Approximate values: calculated results with some random noise added.

With exchange and correlation described by approximate r2SCAN (VASP, relaxed, spin orbit: False), the ΔE_seg (bulk reference) for interstitial In in the amorphous film of an a-Ti0.50(Si,Ge)0.50/Si0.5Ge0.5 contact (site 1, 1 Ti, 5 Ge and 2 Si neighbors, sample 15) is -0.91 eV.
For reference, the approximate HSE06 ΔE (substituting for Si in Si atomic layer 2, relative to the main interface site) for P substituting for Ge or Si at the Si0.5Ge0.5/Si(111) heterointerface (1.95×10¹⁴ per cm²) (remark: the alloy is an ordered stand-in) is about 0.0 eV.
What does approximate r2SCAN+rVV10 with HSE06 band edges give for the conduction-band offset (RbTmO2 minus TlErS2) of TlErS2(0001) [R-3m] covered by RbTmO2(0001) [R-3m] (remark: 4f levels left out)? about 4.7 eV.
With approximate r2SCAN (VASP, relaxed, k points: 4), the ΔE_seg (bulk reference) for S for Si in the film (site 12, with 7 Ti as neighbours) at a contact of amorphous Ti0.50Si0.50 on Si, sample 13 is -2.90 eV.
The site energy inside Si0.5Ge0.5 with respect to that inside Si obtained with approximate HSE06 for As in place of Ge or Si at the interface of Si0.5Ge0.5 on Si(110) (1.19×10¹⁴ per cm²) (remark: the alloy is an ordered stand-in) is about 0.11 eV.
Going by approximate HSE06 with spin–orbit coupling, the valence-band offset (In0.9375Ga0.0625As minus InAs0.8125P0.1875) for InxGa1−xAs (x = 0.9375)/InAs1−xPx (x = 0.1875) on a (001) GaAs0.125Sb0.875 substrate should be about 0.1 eV.
